Surrogate-model predictions for real and hypothetical materials (not first-principles results).

[ML-DFT-r2SCAN] TiAlBi2Mo3O15 (#129): static dielectric constant = 30
[ML-DFT-HSE06] MnAlW2O8 (P-1): estimated band gap = 1.4 eV
[an ML model of the study of adsorption in HSE06 (starting from r2SCAN's structures)] AsBO4 (I-4), (100) surface: adsorption energy of S by HSE06 = 1.4 eV
[ML-r2SCAN+rVV10] amorphous Hf74Zr15Y11 oxide (remark: a learned potential made the glass): density = 8.5 g/cm³
[ML-DFT-r2SCAN] Pd7Ni (#229), (1 0 0) slab: surface energy = 1.8 J/m2
[ML-DFT-r2SCAN] glassy Hf0.55Ta0.38Ge0.07O2.19 (remark: a learned potential made the glass): static dielectric constant = 18
[ML-DFT-r2SCAN] Mg (#139), single germanium impurity atom: heat of solution from its element = -0.3 eV
[ML-DFT-r2SCAN] NaSrBiSe3 (#12): electronic permittivity = 7.5